# Predictions of a model fitted to DFT for possibly hypothetical materials (not simulated directly)

Crystal; Space group; System; Method; Unrelaxed E_form [eV]
BaZn5; Cmcm; V_Zn^{0} center, μ_Zn at the Zn-rich limit; ML-DFT (r2SCAN); 1.07
K3Dy2AcTe6; C2/m; V_Dy^{0} center, μ_Dy at the Dy-rich limit; ML-r2SCAN+rVV10; 8.0
Sr3Mn16O23; Cmmm; V_O^{0} center, μ_O at the O-rich limit; ML-DFT (r2SCAN); 4.20
Zn2TiO4; P4322; neutral Ti vacancy, Ti-rich; ML-DFT (r2SCAN); 15.6